| compound | theory | remark | unrelaxed work of separation [J/m²] |
|---|---|---|---|
| crystalline IrN/a-HfO2 | ML-r2SCAN meta-GGA | a learned potential made the glass | 1.90 |
| AlGa on amorphous HfSiO4 with 4.5 O/nm² between them | ML-r2SCAN meta-GGA | a learned potential made the glass | 1.93 |
| HfTa/a-HfO2 | ML-r2SCAN meta-GGA | a learned potential made the glass | 3.74 |
| Zn3Ta/a-HfO2 | ML-r2SCAN meta-GGA | a learned potential made the glass | 1.18 |
| Sn3Si on amorphous HfO2 | ML-r2SCAN meta-GGA | a learned potential made the glass | 0.80 |
| crystalline NbTaC2/a-SiO2 | ML-r2SCAN meta-GGA | a learned potential made the glass | 0.94 |
| Mo3W on amorphous Al2O3 | ML-r2SCAN meta-GGA | a learned potential made the glass | 2.32 |
| crystalline Au3MoC4 on amorphous HfSiO4 | ML-r2SCAN meta-GGA | a learned potential made the glass | 0.86 |
| crystalline Os3Ta on amorphous Al2O3 with 4.5 O/nm² between them | ML-r2SCAN meta-GGA | a learned potential made the glass | 2.01 |
| Ti3Sb/a-HfO2, interfacial oxygen 4.5 nm⁻² | ML-r2SCAN meta-GGA | a learned potential made the glass | 3.38 |
| BiPt/a-HfO2 | ML-r2SCAN meta-GGA | a learned potential made the glass | 0.23 |
| Pd3Sr/a-ZrO2 | ML-r2SCAN meta-GGA | a learned potential made the glass | 1.99 |
| Fe3Bi on amorphous SiO2 | ML-r2SCAN meta-GGA | a learned potential made the glass | 0.05 |
| crystalline HfNb on amorphous ZrO2 with 4.5 O/nm² between them | ML-r2SCAN meta-GGA | a learned potential made the glass | 3.54 |
| largely disordered Ca3Ba/a-ZrO2 | ML-r2SCAN meta-GGA | a learned potential made the glass | 3.58 |
| RhTl on amorphous Al2O3 | ML-r2SCAN meta-GGA | a learned potential made the glass | 0.30 |
| crystalline BeCr/a-Al2O3 | ML-r2SCAN meta-GGA | a learned potential made the glass | 2.57 |
| crystalline Ru3Pt/a-HfSiO4, interfacial oxygen 7 nm⁻² | ML-r2SCAN meta-GGA | a learned potential made the glass | 0.81 |
| La3Zr on amorphous Al2O3 | ML-r2SCAN meta-GGA | a learned potential made the glass | 3.21 |
| largely disordered Tc3Zr on amorphous HfSiO4 | ML-r2SCAN meta-GGA | a learned potential made the glass | 2.54 |
| IrLu on amorphous HfO2 | ML-r2SCAN meta-GGA | a learned potential made the glass | 3.48 |
| ZnAu/a-HfO2 | ML-r2SCAN meta-GGA | a learned potential made the glass | 1.04 |
| crystalline Mg3Mo/a-ZrO2, interfacial oxygen 4.5 nm⁻² | ML-r2SCAN meta-GGA | a learned potential made the glass | 3.37 |
| Ti3Ag on amorphous Al2O3 | ML-r2SCAN meta-GGA | a learned potential made the glass | 2.42 |